Surrogate-model predictions

- MoB2(10-11) (R-3m)/PtCoO2(01-12) (R-3m) interface: ML-estimated r2SCAN+rVV10 work of separation 3.25 J/m²
- LaBi(100) (Fm-3m)/Ti3InN(100) (Pm-3m) interface: ML-estimated r2SCAN+rVV10 work of separation 1.39 J/m²
- Os(0001) on WO2(100) (tugarinovite structure): ML-estimated r2SCAN+rVV10 (remark: this method has passed no lab check, and failed one on pairs that react) work of separation 2.28 J/m²
- ThTe(110) (Pm-3m)/CaO(100) (Fm-3m) interface: ML-estimated r2SCAN+rVV10 (remark: this method failed a lab check: work of separation) work of separation 0.69 J/m²
- VB2(10-12) (P6/mmm)/HfO2(11-1) (P2_1/c) interface: ML-estimated r2SCAN+rVV10 (remark: this method failed a lab check: work of separation) work of separation 1.87 J/m²
- Nb(100) (Im-3m)/HfGe2(010) (Cmcm) interface: ML-estimated r2SCAN+rVV10 work of separation 3.73 J/m²
- Ag3Sn(100) (Pmmn)/Pd3Te2(021) (Cmcm) interface: ML-estimated r2SCAN+rVV10 work of separation 1.64 J/m²
- KAgO(110) (I4/mmm)/Rh2O3(100) (Pbcn) interface: ML-estimated r2SCAN+rVV10 work of separation 1.15 J/m²
- Bi2Ru2O7(111) (Fd-3m)/Zn(0001) (P6_3/mmc) interface: ML-estimated r2SCAN+rVV10 work of separation 1.46 J/m²
- Cmcm SnSe(111) on Pbam Ca2SnO4(010): ML-estimated r2SCAN+rVV10 work of separation 1.1 J/m²
- LaAsTe(001) (Pnma)/CaZn2P2(10-11) (P-3m1) interface: ML-estimated r2SCAN+rVV10 work of separation 0.84 J/m²
- W5Si3(101) (I4/mcm)/Ru(10-11) (P6_3/mmc) interface: ML-estimated r2SCAN+rVV10 work of separation 5.41 J/m²
- TiN(100) (Fm-3m)/Ag3AsS3(11-20) (R3c) interface: ML-estimated r2SCAN+rVV10 (remark: this method failed a lab check: work of separation) work of separation 0.89 J/m²
- Pnma BaH2(001) on Fm-3m SrF2(111): ML-estimated r2SCAN+rVV10 work of separation 0.56 J/m²
- Fd-3m LiGa(100) on Fm-3m NaI(110): ML-estimated r2SCAN+rVV10 (remark: this method failed a lab check: work of separation) work of separation 0.37 J/m²
- Cs2HgO2(001) (I4/mmm)/CuCrO2(1-102) (R-3m) interface: ML-estimated r2SCAN+rVV10 work of separation 0.44 J/m²
- P63/mmc Hf(0001) on F-43m SiGe(110): ML-estimated r2SCAN+rVV10 (remark: this method failed a lab check: work of separation) work of separation 3.52 J/m²
- Pm-3m MgPd(100) on Pnma Rb2ZnCl4(001): ML-estimated r2SCAN+rVV10 (remark: this method failed a lab check: work of separation) work of separation 0.52 J/m²
- Sb(0001) (R-3m)/Zr3Al3C5(0001) (P6_3/mmc) interface: ML-estimated r2SCAN+rVV10 work of separation 1.27 J/m²
- Co2MnSi(110) (Fm-3m)/BaMgF4(010) (Cmc2_1) interface: ML-estimated r2SCAN+rVV10 (remark: this method failed a lab check: work of separation) work of separation 0.57 J/m²
- Co2MnGe(110) (Fm-3m)/LaRhO3(001) (Pnma) interface: ML-estimated r2SCAN+rVV10 (remark: this method failed a lab check: work of separation) work of separation 3.05 J/m²
- YP(100) (Fm-3m)/Ba2ZnN2(001) (I4/mmm) interface: ML-estimated r2SCAN+rVV10 (remark: this method failed a lab check: work of separation) work of separation 1.65 J/m²
- IrGe4(10-11) (P3_121)/InGaAs2(100) (P-4m2) [zincblende (110)] interface: ML-estimated r2SCAN+rVV10 (remark: this method failed a lab check: work of separation) work of separation 0.99 J/m²
- R-3m MgCN2(01-12) on Fd-3m C(111): ML-estimated r2SCAN+rVV10 work of separation 1.99 J/m²